Machine-learning estimates, not calculations

{"compound": "rutile tin(IV) oxide", "space_group": "P42/mnm, #136", "system": "interstitial lithium neighboring scandium at the tin position", "method": "surrogate DFT-HSE06", "remark": "shallow levels aren't counted", "trap level E_t − E_v (+2/+1) [eV]": 0.05}
{"compound": "hafnon (hafnium(IV) silicate)", "system": "interstitial chlorine neighboring an oxygen vacancy", "method": "ML-estimated DFT-HSE06", "remark": "shallow levels aren't counted", "trap level E_t − E_v (+1/-1) [eV]": 4.72}
{"compound": "La2O3", "space_group": "P-3m1", "system": "Cd migration by the vacancy mechanism, hexagonal, on La's site, paired with a vacancy of La, charge -4", "method": "estimated DFT-r2SCAN", "migration barrier [eV]": 1.46}
{"compound": "monoclinic indium gallium zinc oxide", "space_group": "P2/m, #10", "system": "interstitial vanadium neighboring lithium at the zinc position, chemically ordered alloy", "method": "ML-predicted DFT-HSE06", "complex binding energy for Li_Zn^-1 + vanadium_i^+2 ⇌ (Li_Zn–vanadium_i)^+1 (> 0 is attractive) [eV]": 1.3}
{"compound": "monoclinic gallia", "system": "interstitial chlorine neighboring carbon at the oxygen position", "method": "surrogate DFT-HSE06", "complex binding energy for C_O^+4 + Cl_i^+1 ⇌ (C_O–Cl_i)^+5 (> 0 is attractive) [eV]": -0.6}
{"compound": "zinc monoxide", "system": "copper at the zinc position neighboring silver at the zinc position", "method": "estimated DFT-HSE06", "complex binding energy for Ag_Zn^0 + Cu_Zn^0 ⇌ (Ag_Zn–Cu_Zn)^0 (> 0 is attractive) [eV]": 0.26}
{"compound": "aluminium nitride", "system": "silicon at the aluminum position neighboring carbon at the aluminum position", "method": "ML-DFT-HSE06", "complex binding energy for C_Al^0 + Si_Al^+1 ⇌ (C_Al–Si_Al)^+1 (> 0 is attractive) [eV]": 0.58}
{"compound": "monoclinic ZrO2", "space_group": "P21/c", "system": "interstitial H next to interstitial vanadium (V, which isn't a vacancy)", "method": "estimated DFT-HSE06", "remark": "shallow levels aren't counted", "trap level E_t − E_v (+1/0) [eV]": 3.56}
{"compound": "gold", "system": "gold-vacancy-assisted migration of gold-site chromium", "method": "surrogate DFT-r2SCAN", "migration barrier [eV]": 0.77}
{"compound": "alpha-quartz germanium oxide", "system": "phosphorus at the germanium position neighboring boron at the germanium position", "method": "ML-estimated DFT-HSE06", "complex binding energy for Fermi level at the host's own trapped hole's level (> 0 is attractive) [eV]": -0.27}
{"compound": "low quartz (silicon(IV) oxide)", "system": "lutetium at the silicon position neighboring germanium at the silicon position", "method": "ML-DFT-HSE06", "complex binding energy for Ge_Si^0 + Lu_Si^0 ⇌ (Ge_Si–Lu_Si)^0 (> 0 is attractive) [eV]": 0.12}
{"compound": "alpha-aluminium oxide", "space_group": "R-3c, #167", "system": "tin at the aluminum position neighboring nitrogen at the oxygen position", "method": "ML-estimated DFT-HSE06", "complex binding energy for N_O^-1 + Sn_Al^+1 ⇌ (N_O–Sn_Al)^0 (> 0 is attractive) [eV]": 1.25}
{"compound": "rhombohedral lanthanum aluminum oxide", "system": "interstitial lithium neighboring germanium at the lanthanum position", "method": "ML-estimated DFT-HSE06", "remark": "shallow levels aren't counted", "trap depth E_c − E_t (+2/0) [eV]": 1.94}
{"compound": "monoclinic ordered Hf0.5Zr0.5O2", "space_group": "Pc, #7", "system": "yttrium at the zirconium position neighboring sodium at the hafnium position, chemically ordered alloy", "method": "ML-DFT-HSE06", "remark": "shallow levels aren't counted", "trap level E_t − E_v (-1/-2) [eV]": 1.3}
{"compound": "alpha-tin(II) oxide", "system": "gallium at the tin position neighboring bromine at the oxygen position", "method": "ML-DFT-HSE06", "remark": "shallow levels aren't counted", "trap level E_t − E_v (+1/0) [eV]": 0.02}
{"compound": "tetragonal strontium titanium oxide", "system": "sodium at the strontium position neighboring manganese at the titanium position", "method": "ML-predicted DFT-HSE06", "remark": "shallow levels aren't counted", "trap level E_t − E_v (-2/-3) [eV]": 2.37}
{"compound": "SiGe", "space_group": "F-43m", "system": "C migration by the interstitial mechanism, ordered zinc-blende, charge -2", "method": "ML-estimated DFT-r2SCAN", "migration barrier [eV]": 0.76}
{"compound": "diamond cubic Si", "space_group": "Fd-3m", "system": "Au on Si's site next to interstitial Cu", "method": "surrogate DFT-HSE06", "remark": "shallow levels aren't counted", "trap level E_t − E_v (0/-1) [eV]": 0.74}
{"compound": "cubic scandium(III) oxide", "system": "scandium vacancy neighboring carbon at the oxygen position", "method": "estimated DFT-HSE06", "remark": "shallow levels aren't counted", "trap level E_t − E_v (-3/-5) [eV]": 4.62}
{"compound": "zinc-blende GaAs", "space_group": "F-43m", "system": "F on As's site next to interstitial H", "method": "estimated DFT-HSE06", "remark": "shallow levels aren't counted", "trap level E_t − E_v (+1/-1) [eV]": 1.13}
{"compound": "cubic diamond (carbon)", "system": "interstitial oxygen neighboring a substitutional chlorine dopant", "method": "surrogate DFT-HSE06", "remark": "shallow levels aren't counted", "trap level E_t − E_v (+1/0) [eV]": 2.66}
{"compound": "MgO", "space_group": "Fm-3m", "system": "S on O's site next to interstitial Na", "method": "surrogate DFT-HSE06", "complex binding energy for S_O^0 + Na_i^+1 ⇌ (S_O–Na_i)^+1 (> 0 is attractive) [eV]": 0.13}
{"compound": "germanium", "system": "interstitial carbon neighboring a substitutional tin dopant", "method": "surrogate DFT-HSE06", "complex binding energy for Sn_Ge^0 + C_i^-1 ⇌ (Sn_Ge–C_i)^-1 (> 0 is attractive) [eV]": 0.16}
{"compound": "4H-SiC", "space_group": "P63mc", "system": "Si on C's site next to a vacancy of Si", "method": "estimated DFT-HSE06", "remark": "shallow levels aren't counted", "trap depth E_c − E_t (-1/-2) [eV]": 0.8}
{"compound": "bixbyite In2O3", "space_group": "Ia-3", "system": "Mo on In's site next to interstitial Cu", "method": "estimated DFT-HSE06", "remark": "shallow levels aren't counted", "trap level E_t − E_v (+3/+2) [eV]": 1.85}
{"compound": "2H-tungsten(IV) sulfide", "system": "tantalum at the tungsten position neighboring beryllium at the tungsten position", "method": "ML-predicted DFT-HSE06", "remark": "shallow levels aren't counted", "trap level E_t − E_v (-2/-3) [eV]": 1.3}
{"compound": "o-hafnium dioxide", "space_group": "Pca21, #29", "system": "oxygen vacancy neighboring tellurium at the oxygen position", "method": "estimated DFT-HSE06", "complex binding energy for Te_O^0 + V_O^0 ⇌ (Te_O–V_O)^0 (> 0 is attractive) [eV]": 0.91}
{"compound": "rutile titanium(IV) oxide", "system": "zinc at the titanium position neighboring niobium at the titanium position", "method": "estimated DFT-HSE06", "complex binding energy for neutral defects (> 0 is attractive) [eV]": 2.69}
{"compound": "InGaAs2", "space_group": "P-4m2", "system": "F migration by the vacancy mechanism, ordered zinc-blende, on As's site, paired with a vacancy of As, charge +3", "method": "ML-DFT-r2SCAN", "migration barrier [eV]": 2.13}
{"compound": "ZnTe", "space_group": "F-43m", "system": "S migration by the vacancy mechanism, zinc-blende, on Te's site, paired with a vacancy of Te, charge +1", "method": "ML-estimated DFT-r2SCAN", "migration barrier [eV]": 1.74}
{"compound": "gallium mononitride", "system": "interstitial carbon neighboring lithium at the gallium position", "method": "ML-predicted DFT-HSE06", "remark": "shallow levels aren't counted", "trap level E_t − E_v (+2/+1) [eV]": 0.42}
{"compound": "wurtzite beryllium monoxide", "space_group": "P63mc, #186", "system": "antimony at the beryllium position neighboring calcium at the beryllium position", "method": "surrogate DFT-HSE06", "complex binding energy for E_F at the VBM (> 0 is attractive) [eV]": -0.43}